Machine-learning estimates, not calculations

ML-estimated r2SCAN+rVV10 gives tetragonal Si₃Ge(112) [diamond structure (110)] with a face-centered cubic Pt(110) overlayer (remark: this method failed a lab check: work of separation) an interface separation energy of 4.84 J/m2. ML-estimated r2SCAN+rVV10 predicts that rhombohedral YOF(011̄2) with a tetragonal CuAl₂(211) overlayer (remark: this method failed a lab check: work of separation) has an interface separation energy of 1.07 J/m2. ML-estimated r2SCAN+rVV10 gives cubic SrMg(110) with a tetragonal HfSiS(001) overlayer an interface separation energy of 1.01 J/m2. ML-estimated r2SCAN+rVV10 gives Pnma NiSi(001) on P63/mmc Ho(10-10) an interface separation energy of 3.67 J/m2.